Approximate values: calculated results with some random noise added.

In this work, the site energy when replacing germanium in the interior of Si0.5Ge0.5, with the main interface site taken as zero for Te substituting for Ge or Si at the Si0.5Ge0.5/Si(111) heterointerface (1.95×10¹⁴ per cm²) (remark: the alloy is an ordered stand-in) at the approximate r²SCAN level is 0.1 eV.
The approximate HSE number for the site energy when replacing gallium in the interior of GaAs, with the main interface site taken as zero of Mg substituting for Ga or In at the In0.5Ga0.5P/GaAs(001) interface (1.56×10¹⁴ per cm²) is about 0.19 eV.
As for N in place of Sb at the interface of InAs on GaSb(001) (1.33×10¹⁴ per cm²), the energy difference ΔE for Sb-site substitution in the first GaSb atomic layer, measured from the main interface site with approximate r²SCAN comes out at -0.01 eV.
With the approximate r²SCAN functional, the site energy when replacing indium in the interior of In0.5Al0.5P, with the main interface site taken as zero for Cd substituting for Al, Ga or In at the In0.5Al0.5P/In0.5Ga0.5P(001) interface (1.55×10¹⁴ per cm²) works out to about 0.31 eV.
Result for an interstitial fluorine atom at the interface of In0.5Al0.5As grown on (001)-oriented In0.5Ga0.5As (1.44×10¹⁴ per cm²), approximate r²SCAN level, interstitial energy in the In0.5Ga0.5As interior with respect to the main interface site: 0.7 eV.
What does approximate HSE give for the site energy when replacing gallium in the interior of In0.25Ga0.75As, with the main interface site taken as zero of Al substituting for Ga or In at the In0.25Ga0.75As/GaAs(001) interface (1.56×10¹⁴ per cm²)? about 0.01 eV.
Here the site energy when replacing gallium in the interior of GaAs, with the main interface site taken as zero for Al substituting for Ga or In at the In0.5Ga0.5P/GaAs(001) interface (1.56×10¹⁴ per cm²) is given by approximate HSE as about 0.14 eV.
